Estimated by a model fitted to DFT

Q: What does surrogate r2SCAN give for diffusion of interstitial Mo in silicon carbide (SiC) (P63mc) (4H, q=+4)?
A: The migration barrier is 2.6 eV.

Task: estimate the ML-predicted r2SCAN result for diffusion of Si-site Ga via Si vacancies in cobalt disilicide (CoSi2) (Fm-3m) (fluorite-type).
Answer: migration barrier 1.95 eV

Task: estimate the estimated r2SCAN result for diffusion of N-site Lu via N vacancies in zirconium mononitride (ZrN) (Fm-3m) (rock-salt).
Answer: migration barrier 4.2 eV

Task: estimate the estimated HSE06 result for diffusion of interstitial W in germania (GeO2) (P42/mnm) (rutile, q=0).
Answer: migration barrier 1.92 eV

Task: estimate the ML-HSE06 result for diffusion of interstitial Pd in tungsten disulphide (WS2) (P63/mmc) (bulk 2H, q=+2).
Answer: migration barrier 0.95 eV

Q: What does ML-r2SCAN give for diffusion of O-site N via O vacancies in indium(III) oxide (In2O3) (Ia-3) (bixbyite, q=-1)?
A: The migration barrier is 2.32 eV.

Q: What does ML-estimated r2SCAN give for diffusion of interstitial O in molybdenum disulphide (MoS2) (P63/mmc) (bulk 2H, q=0)?
A: The migration barrier is 1.34 eV.

Task: estimate the surrogate r2SCAN result for Ru migration by the interstitial mechanism in ZnTe (F-43m) (zinc-blende, charge +4).
Answer: migration barrier 1.38 eV

Q: What does ML-r2SCAN give for Fe migration by the vacancy mechanism in ZrO2 (P21/c) (monoclinic, on Zr's site, paired with a vacancy of Zr, charge -5)?
A: The migration barrier is 2.28 eV.

Q: What does ML-estimated HSE06 give for diffusion of Zn-site Sn via Zn vacancies in zinc(II) selenide (ZnSe) (q=-2)?
A: The migration barrier is 1.65 eV.

Task: estimate the ML-r2SCAN result for diffusion of interstitial As in aluminum nitride (AlN) (q=+1).
Answer: migration barrier 1.21 eV

Q: What does estimated HSE06 give for diffusion of interstitial N in gallium(III) phosphide (GaP) (q=0)?
A: The migration barrier is 1.32 eV.

Q: What does ML-predicted r2SCAN give for diffusion of Zn-site Y via Zn vacancies in zinc(II) oxide (ZnO) (q=-1)?
A: The migration barrier is 1.25 eV.

Q: What does ML-predicted HSE06 give for diffusion of interstitial Ni in silicon (Si) (q=+1)?
A: The migration barrier is 0.26 eV.

Q: What does ML-predicted r2SCAN give for diffusion of interstitial Zr in beryllia (BeO) (P63mc) (wurtzite, q=+2)?
A: The migration barrier is 1.7 eV.

Task: estimate the ML-predicted r2SCAN result for diffusion of interstitial Ta in aluminum arsenide (AlAs) (q=+2).
Answer: migration barrier 2.02 eV

Q: What does surrogate HSE06 give for diffusion of interstitial Ca in cadmium telluride (CdTe) (q=+2)?
A: The migration barrier is 0.91 eV.

Q: What does ML-r2SCAN give for Sn migration by the vacancy mechanism in TiN (Fm-3m) (rock-salt, on N's site, paired with a vacancy of N)?
A: The migration barrier is 3.98 eV.

Q: What does ML-predicted HSE06 give for N migration by the interstitial mechanism in Cu2O (Pn-3m) (cuprite, charge -1)?
A: The migration barrier is 1.19 eV.

Q: What does ML-estimated HSE06 give for Cu migration by the interstitial mechanism in BN (F-43m) (zinc-blende, charge 0)?
A: The migration barrier is 0.58 eV.

Task: estimate the surrogate HSE06 result for diffusion of interstitial Mo in scandia (Sc2O3) (Ia-3) (bixbyite, q=+6).
Answer: migration barrier 2.54 eV

Task: estimate the ML-predicted r2SCAN result for diffusion of interstitial Sn in gallium(III) arsenide (GaAs) (q=+1).
Answer: migration barrier 1.06 eV

Task: estimate the ML-estimated HSE06 result for diffusion of interstitial Pt in boron arsenide (BAs) (F-43m) (zinc-blende, q=0).
Answer: migration barrier 1.21 eV

Q: What does surrogate r2SCAN give for diffusion of interstitial Cr in LAO (LaAlO3) (R-3c) (rhombohedral, q=+2)?
A: The migration barrier is 1.72 eV.